La4N2Se3 (11-1) surface in #15 | ML-r2SCAN+rVV10 | ionization energy: 4.69 eV
Ca6CuNiO7 in #8 | ML-r2SCAN | predicted band gap: 0.79 eV
TiNb10Se2O21 in P-6 | ML-r2SCAN+rVV10, from the Fermi surface | mean plasma frequency: 0.89 eV
AsOF in P21 | ML-r2SCAN+rVV10 | effective mass of a hole (m*_h): 1.84 m_e
K2CeU3O12 in R-3m | ML-r2SCAN | effective mass of a hole (m*_h): 2.59 m_e
Zr-Si-W-O glass (cation ratio Zr:Si:W = 45:39:16) | ML-r2SCAN (remark: a learned potential made the glass) | total dielectric constant (electronic + ionic): 10.5
GaN channel with an a-Ti0.8Er0.2O1.63N0.18 dielectric | ML-r2SCAN with hybrid band edges (remark: a learned potential made the glass; this method failed a lab check; 4f levels left out) | electron tunneling barrier: 0.53 eV
HgSn8 in #8 | ML-HSE06 | predicted band gap: 0.00 eV